Estimates, from a fitted model

Columns: ML-estimated bulk modulus K [GPa]; ML-estimated Hill shear modulus [GPa]; ML-estimated room-temperature thermal conductivity [W/(m K)]; ML-estimated modulus of elasticity [gigapascals]
Mg3FeAl3Si2: 80 51 14 129
Rb24Si136: 80 50 12 125
Sn2Rb6P4Br4O13: 22 13 0.8 32.6
PtCa: 90 32 90 84
BS2N2Cl: 12 6.9 3.5 17.3
I4/mmm Sr2CaCu2Bi2S0.02O7.98: 70 44 2.0 111
Ga3Cr5: 140 71 5.5 179
HoClSeO4: 54 24 2.7 63
Cd2Ti6Si3C4: 150 100 26 244
Ru3Hg2O9: 160 50 3.3 134
Al0.28N0.3Si2.388Ti5.032: 140 90 8 238
I4/mcm Ba0.8Sr0.2SiN2: 110 50 4.0 125
Pnma BePr2O4: 140 64 2.8 160
MnZrCdC: 120 70 14 175
Ga6Mn3Sb4Te6S12: 34 17 1.0 42.5
sodium nickel phosphate (Pnma): 80 54 3.7 132
yttrium sesquiselenide: 55 26 2.6 66
In3Rh2CeLa9P2: 56 24 0.76 65
Al2La5Ge: 47 24 1.7 62
Imm2 Al4CuSrO8: 110 45 3.1 123
Ta3Ge: 200 80 12 221
Ru4Ni: 280 150 60 394
CuSe2O: 36 16 1.7 41.2
Co3Er7O13Cl: 150 63 2.9 162